# Surrogate-model predictions for known or invented materials

Q: What does ML-r²SCAN+rVV10 with HSE06 band edges give for the SrF2 (110) (Fm-3m)/CdZnTe2 (100) (P-4m2) [zincblende (110)] interface?
A: The barrier height for holes going from SrF2 to CdZnTe2 is -4.86 eV.

Task: estimate the ML-r²SCAN+rVV10 with HSE06 band edges result for the SrO (100) (Fm-3m)/InGaSb2 (100) (P-4m2) [zincblende (110)] interface.
Answer: barrier height for holes going from SrO to InGaSb2 -2.33 eV